Within ML-DFT (r2SCAN), Al3Hf2Pd (P4/mmm) is found to have a width of the hyperbolic region of 0.000 eV.
Within ML-DFT (r2SCAN), Er3CoSi3 (C2/m) is found to have a width of the hyperbolic region of 0.000 eV.
Within ML-DFT (r2SCAN), Y3Cr3GaSiC2 (Cmmm) is found to have a width of the hyperbolic region of 0.000 eV.
Within ML-DFT (r2SCAN), La2Zn3Ga4Rh (P-4m2) is found to have a width of the hyperbolic region of 0.000 eV.
SrTa15ZnCu3Sn (Amm2) was studied in ML-DFT (r2SCAN), where its width of the hyperbolic region equals 0.000 eV.
Ba14Ga21Ni28Sn7Os (P-4m2) was studied in ML-r2SCAN+rVV10, where its width of the hyperbolic region equals 0.000 eV.
Within ML-DFT (r2SCAN), InAg12Sn3 (P4/mmm) is found to have a width of the hyperbolic region of 0.000 eV.
Zr3Ru2PdSn3 (P-62m) was studied in ML-DFT (r2SCAN), where its width of the hyperbolic region equals 0.245 eV.
Within ML-DFT (r2SCAN), ZrZnGe (Pnma) is found to have a width of the hyperbolic region of 0.000 eV.
Within ML-DFT (r2SCAN), BaAu3Pt4 (P4/mmm) is found to have a width of the hyperbolic region of 0.000 eV.
Within ML-DFT (r2SCAN), ScPtGeO (P4/nmm) is found to have a width of the hyperbolic region of 0.683 eV.
SrMg3Cu (P2_1/m) was studied in ML-DFT (r2SCAN), where its width of the hyperbolic region equals 0.000 eV.